Machine-learning estimates, not calculations

{"formula": "Ti3AlN (100) [Pm-3m]/BaTiO3 (100) [P4mm]", "xc": "ML-estimated r2SCAN+rVV10", "remark": "this method failed a lab check: work of separation", "work of separation W_sep [J m-2]": 3.78}
{"formula": "LaSb (100) [Fm-3m]/VN (100) [Fm-3m]", "xc": "ML-estimated r2SCAN+rVV10", "work of separation W_sep [J m-2]": 1.13}
{"formula": "PtCoO2 (01-12) [R-3m]/CuAl2 (110) [I4/mcm]", "xc": "ML-estimated r2SCAN+rVV10", "work of separation W_sep [J m-2]": 2.87}
{"formula": "NdTe (100) [Fm-3m]/Pd3S (001) [Cmcm]", "xc": "ML-estimated r2SCAN+rVV10", "work of separation W_sep [J m-2]": 2.4}
{"formula": "P63/mmc Ti2GaN(0001) on P63/mmc Ti2InN(0001)", "xc": "ML-estimated r2SCAN+rVV10", "work of separation W_sep [J m-2]": 5.1}
{"formula": "Rb2Se3 (010) [Cmc2_1]/MnSe (100) [Fm-3m]", "xc": "ML-estimated r2SCAN+rVV10", "work of separation W_sep [J m-2]": 0.56}
{"formula": "HfN (100) [Fm-3m]/BaPd (111) [Cmcm]", "xc": "ML-estimated r2SCAN+rVV10", "work of separation W_sep [J m-2]": 1.37}
{"formula": "P4/nmm InBi(001) on P-6m2 InSe(0001)", "xc": "ML-estimated r2SCAN+rVV10", "remark": "this method failed a lab check: work of separation", "work of separation W_sep [J m-2]": 0.24}
{"formula": "C2/m Nb6C5(11-1) on P63/mmc Tm(0001)", "xc": "ML-estimated r2SCAN+rVV10", "work of separation W_sep [J m-2]": 3.71}
{"formula": "NbGe2 (10-10) [P6_222]/NbP (103) [I4_1md]", "xc": "ML-estimated r2SCAN+rVV10", "work of separation W_sep [J m-2]": 2.56}
{"formula": "Pm-3m LaMg(111) on R-3c Al6Ge5(10-11)", "xc": "ML-estimated r2SCAN+rVV10", "remark": "this method failed a lab check: work of separation", "work of separation W_sep [J m-2]": 2.93}
{"formula": "Pt2Ge3 (001) [Pnma]/Pr2O2Se (0001) [P-3m1]", "xc": "ML-estimated r2SCAN+rVV10", "remark": "this method failed a lab check: work of separation", "work of separation W_sep [J m-2]": 1.05}
{"formula": "K2PtS2 (011) [Immm]/KYS2 (0001) [R-3m]", "xc": "ML-estimated r2SCAN+rVV10", "work of separation W_sep [J m-2]": 0.51}
{"formula": "Fm-3m CsF(100) on I4/mmm Ba4As2O(001)", "xc": "ML-estimated r2SCAN+rVV10", "work of separation W_sep [J m-2]": 0.45}
{"formula": "I4/mcm Mo5Si3(100) on P2/c MgWO4(010)", "xc": "ML-estimated r2SCAN+rVV10", "remark": "this method failed a lab check: work of separation", "work of separation W_sep [J m-2]": 1.11}
{"formula": "PdTe (0001) [P6_3/mmc]/LiOH (001) [P4/nmm]", "xc": "ML-estimated r2SCAN+rVV10", "remark": "this method failed a lab check: work of separation", "work of separation W_sep [J m-2]": 0.23}
{"formula": "NbAs (101) [I4_1md]/WC (10-11) [P-6m2]", "xc": "ML-estimated r2SCAN+rVV10", "work of separation W_sep [J m-2]": 3.7}
{"formula": "P-3m1 PdTe2(0001) on C2/m BiSe2(10-1)", "xc": "ML-estimated r2SCAN+rVV10", "remark": "this method failed a lab check: work of separation", "work of separation W_sep [J m-2]": 0.53}
{"formula": "NdTe (100) [Fm-3m]/KAlF4 (001) [P4/mbm]", "xc": "ML-estimated r2SCAN+rVV10", "remark": "this method failed a lab check: work of separation", "work of separation W_sep [J m-2]": 0.21}
{"formula": "LuRh2 (110) [Fd-3m]/LiGa (110) [Fd-3m]", "xc": "ML-estimated r2SCAN+rVV10", "work of separation W_sep [J m-2]": 2.85}
{"formula": "P4/mbm Nb3Si2(110) on I-42d CuInS2(110)", "xc": "ML-estimated r2SCAN+rVV10", "remark": "this method failed a lab check: work of separation", "work of separation W_sep [J m-2]": 2.7}
{"formula": "NbAs2 (20-1) [C2/m]/AlAs (110) [F-43m]", "xc": "ML-estimated r2SCAN+rVV10", "remark": "this method failed a lab check: work of separation", "work of separation W_sep [J m-2]": 1.08}
{"formula": "P63/mmc WSe2(0001) on Pnma TaVO5(101)", "xc": "ML-estimated r2SCAN+rVV10", "work of separation W_sep [J m-2]": 0.19}
{"formula": "SrHg (111) [Pm-3m]/HfSe2 (0001) [P-3m1]", "xc": "ML-estimated r2SCAN+rVV10", "remark": "this method failed a lab check: work of separation", "work of separation W_sep [J m-2]": 1.04}